Surrogate-model predictions

## V8N(100) grown on UO3(110)
surrogate r2SCAN+rVV10 results
remark: this method failed a lab check: work of separation
work of separation W_sep: 3.61 J m⁻²

## CuAl2(110) grown on Ti3Al(10-10)
surrogate r2SCAN+rVV10 results
work of separation W_sep: 3.35 J m⁻²

## HoHg(111) grown on AlSb(111)A
surrogate r2SCAN+rVV10 results
remark: this method failed a lab check: work of separation
work of separation W_sep: 2.13 J m⁻²

## LaS(100) grown on TiAlN2(001) [rock salt (100)]
surrogate r2SCAN+rVV10 results
work of separation W_sep: 1.03 J m⁻²